Surrogate-model predictions

At the ML-estimated r2SCAN+rVV10 level, Li(110) covered by Au(110) shows a work of separation per unit area of 2.98 J/m^2.

At the ML-estimated r2SCAN+rVV10 level, SrMg2As2(10-11) covered by SrWO4(101) shows a work of separation per unit area of 0.63 J/m^2.

At the ML-estimated r2SCAN+rVV10 level, MgPd(110) covered by YSi(010) shows a work of separation per unit area of 2.1 J/m^2.

At the ML-estimated r2SCAN+rVV10 level, CuGaSe2(110) covered by Ti3AlN(100) (remark: this method failed a lab check: work of separation) shows a work of separation per unit area of 1.64 J/m^2.

According to ML-estimated r2SCAN+rVV10, V8N(110) covered by Ti2C(110) has a work of separation per unit area of 4.46 J/m^2.

At the ML-estimated r2SCAN+rVV10 level, Ca(001) on VC(110) (rock salt structure) (remark: this method has passed no lab check, and failed one on pairs that react) shows an interface separation energy of 2.94 J/m^2.

According to ML-estimated r2SCAN+rVV10, R-3m Sb(0001) on I4/mmm Ba4Sb2O(001) (remark: this method failed a lab check: work of separation) has a work of separation per unit area of 0.47 J/m^2.

At the ML-estimated r2SCAN+rVV10 level, CdF2(111) covered by Ag3AsS4(010) shows a work of separation per unit area of 0.46 J/m^2.